ML-r²SCAN predicts that orthorhombic ordered Sc0.5Ga0.5N (#26) has a Δn of 0.086.

ML-r2SCAN+rVV10 gives monoclinic Sn3Mg2S8 (#12) a Debye temperature from the mean phonon frequency of 417 K.

ML-r2SCAN+rVV10 gives tetragonal Ca4Mg2S3O2 (#139) an imaginary dielectric function ε2 (interband only) at 2 eV of 0.98.

ML-r2SCAN+rVV10 with HSE06 band edges gives W(i) in rhombohedral WS2 (#160) (remark: further charges may be stable) a donor ionization energy (0/1+) of 0.51 eV.

ML-r²SCAN predicts that tetragonal Rh6PtPd (#123) has an atomic volume of 14.0 Å³/atom.

ML-r²SCAN gives triclinic Ca2GePPtAu (#1) a longitudinal elastic wave velocity (vl) of 4.11 km/s.

ML-r²SCAN predicts that tetragonal Al6RhNi (#123) has an optical reflectivity R at 550 nm of 56.8 %.

ML-r2SCAN+rVV10 shifted to the HSE06 gap predicts that FrNbBr6 (R-3m) has a refractive index perpendicular to the c axis at 589 nm of 2.75.

ML-r2SCAN+U shifted to the HSE06 gap gives monoclinic V4Mn2Li6O15 (#13) an estimated absorption onset relative to the band gap of 0.051 eV.

ML-r2SCAN+rVV10 gives trigonal Y2SrSe3 (#164) a F_vib including zero-point energy at 1000 K of -441 meV per atom.

ML-r2SCAN+rVV10 gives orthorhombic LiRb2PS4 (#70) an electron effective mass along [001] of 1.21 m0.

ML-r2SCAN shifted to the HSE06 gap predicts that tetragonal Cu3YPb2Sr2O8 (#123) has a direct-transition absorption onset at α = 10 × 10⁴ cm⁻¹ of 2.79 eV.

ML-r2SCAN+rVV10 gives C6H18BrN3O7S (P31c) a cohesive energy (E_coh) of 4.15 eV per atom.

ML-r²SCAN predicts that orthorhombic RuPSe (#20) has an energy spacing of the two uppermost valence bands of 0.161 eV.

ML-r²SCAN predicts that Sr2NiSn3 (Fmmm) has an imaginary dielectric function ε2 (interband only) at 1.25 eV of 13.4.

ML-r²SCAN gives La9ScSn2 (P4/mmm) a crystallographic density Dx of 6.47 g cm⁻³.